TaNi₃/Si(111) interface
functional: ML-DFT-r2SCAN
specific interface energy γi: 0.04 J/m^2

RbPbF₅ (C2/c)
functional: ML-DFT-HSE06
estimated bandgap energy: 4.93 eV

GaSb/In0.3125Ga0.6875As0.625Sb0.375 on Zn0.5625Mg0.4375Te(110)
functional: ML-HSE06 + spin-orbit coupling
remark: this method failed a lab check
barrier height for holes going from GaSb to In₀.₃₁₂₅Ga₀.₆₈₇₅As₀.₆₂₅Sb₀.₃₇₅: 0.19 eV

Al₂In₄Se₉ (I4̄m2), In self-interstitial
functional: ML-r2SCAN+rVV10 with HSE06 band edges
remark: further charges may be stable
(+/0) CTL above the VBM: 1.67 eV

Sr2CoVO6 (Fm-3m)
functional: ML-r2SCAN+U
hole mass: 2.91 m_e

Th2BeC2 (P4/mmm), (301) surface
functional: ML-DFT-r2SCAN
γ_surf: 1.44 J/m^2

Ni₃B/CdZnTe₂(001) interface
functional: ML-DFT-r2SCAN
specific interface energy γi: 1.29 J/m^2

Si₁₋ₓGeₓ (x = 0.8125)/InₓGa₁₋ₓSb (x = 0.3125) heterojunction (substrate: GaAs(001))
functional: ML-HSE06 + spin-orbit coupling
remark: this method failed a lab check
barrier height for electrons going from Si₀.₁₈₇₅Ge₀.₈₁₂₅ to In₀.₃₁₂₅Ga₀.₆₈₇₅Sb: -0.07 eV

Ba₃Zn₆As₂P₄ (C2/c)
functional: ML-DFT-r2SCAN
formation energy: -0.83 eV atom⁻¹

film of fcc Pd(111) on orthorhombic Cu₂GeTe₃(101)
functional: ML-r2SCAN+rVV10
remark: this method failed a lab check
work of interfacial separation: 2.31 J/m^2

film of hexagonal Mg(0001) on NaCl-type LuN(100)
functional: ML-r2SCAN+rVV10
remark: this method failed a lab check
work of interfacial separation: 0.97 J/m^2

FeCo₃Si₂O₁₀ (Pnma), temperature: 300
functional: ML-DFT-r2SCAN
κL (avg., isotopically pure, 300 K, r2SCAN-BTE): 19.4 W m-1 K-1

amorphous Si90Sr7Mg3 oxide
functional: an ML model of a learned potential
mass density ρm: 2.36 g/cm³

Ta₁₁MoGe₂₄(001) (C2)
functional: ML-DFT-r2SCAN
γ_surf: 1.60 J/m^2

MgCd₂S₃ (Cmc2₁)
functional: ML-r2SCAN+rVV10
κL (avg., isotopically pure, 300 K, r2SCAN-BTE): 6.3 W m-1 K-1

amorphous Se-Ge-Te-S (25 at.% Ge, 18 at.% Te and 18 at.% S, balance Se)
functional: ML-r2SCAN with HSE06's shift
remark: a learned potential made the glass; this method failed a lab check
estimated band gap energy by the Tauc method: 1.35 eV

Fm-3m CrN(100) on Fm-3m CsF(110), fit 3
functional: ML-r2SCAN+rVV10 with HSE06 band edges
barrier height for holes going from CrN to CsF: 4.50 eV

AlInGa₂Sb₄ (R3m)
functional: ML-r2SCAN+rVV10
average linear thermal expansion coefficient at room temperature: 5.6 ×10⁻⁶ K⁻¹

amorphous Ta₀.₉Zr₀.₁O₂.₄₅/monolayer WS₂
functional: ML-r2SCAN with hybrid band edges
remark: a learned potential made the glass; this method failed a lab check
barrier height for electrons going from WS₂ to Ta₀.₉Zr₀.₁O₂.₄₅: 0.70 eV

Mg₄SnSe₆ (Cc)
functional: ML-r2SCAN+rVV10
remark: without LO-TO splitting
maximum zone-center phonon frequency (no LO-TO splitting): 321 cm⁻¹

Sc3Ru2In (P4/mmm)
functional: ML-DFT-r2SCAN
estimated bandgap energy: 0.00 eV

MnCa deposited on amorphous ZrO₂, interfacial oxygen 2 nm⁻²
functional: ML-DFT-r2SCAN
remark: a learned potential made the glass
unrelaxed work of separation: 3.37 J/m^2

CsZnI3 (Cmc21)
functional: ML-r2SCAN+rVV10
hole mass: 1.50 m_e

RbNi₅P₃HO₁₆ (Pbam)
functional: ML-r2SCAN+U
hole mass: 7.8 m_e